Within ML-DFT (PBEsol), AuAl3 (#221) is found to have an enthalpy of formation of -0.17 eV/atom.
Within ML-r2SCAN meta-GGA, the (101) surface of YPdB4 (I4/mmm) is found to have a work function φ of 3.82 eV.
Within ML-r2SCAN meta-GGA, largely disordered LuY on amorphous ZrO2 (remark: a learned potential made the glass) is found to have an unrelaxed work of adhesion of 5.31 J m⁻².
Within ML-r2SCAN meta-GGA, La3Mn2Zn9In2Ni6 (221) (#63) is found to have a surface energy of 1.26 J m⁻².